Estimates for ideal, clean interfaces

When the Ti3AlC (111)/HfB12 (111) interface is calculated with ML-estimated r2SCAN+rVV10, the work of separation is 7.31 J/m².
When the Pd (111)/K2HgO2 (110) interface is calculated with ML-estimated r2SCAN+rVV10 (remark: this method failed a lab check: work of separation), the work of separation is 1.06 J/m².